# Values estimated by a neural network for possibly hypothetical materials (not first-principles results)

Calculations on monoclinic CdVCl₄ [C2/m, No. 12] with ML-r2SCAN+U+rVV10 yield a m*_h,∥c of 17.6 m₀.
Calculations on RaSrS2 [P4/mmm] with ML-r2SCAN+rVV10 yield a m*_h,∥c of 1.00 m₀.
Calculations on monoclinic Na₂ScNb₅O₁₅ [P2₁, No. 4] with ML-r2SCAN yield a m*_h,∥c of 5.4 m₀.
With ML-r2SCAN+rVV10, we obtain for rhombohedral ordered BaTe₀.₅S₀.₅ [R-3m, No. 166] a m*_h,∥c of 1.26 m₀.